Machine-learning estimates, not calculations

Q: What does ML-estimated r2SCAN+rVV10 give for a film of Au (100) (Fm-3m) on Ga2AsP (001) (P-4m2) [zincblende (100)] (remark: this method failed a lab check: work of separation)?
A: The interface separation energy is 1.51 J/m^2.